Estimates for ideal, clean interfaces

Task: estimate the ML-r2SCAN+rVV10 result for trigonal La₂O₂S(0001) deposited on hexagonal InN(0001)A.
Answer: work of separation 1.66 J/m²

Q: What does ML-r2SCAN+rVV10 give for tetragonal CuMnAs(001) deposited on bcc Li(100)?
A: The work of separation is 2.06 J/m².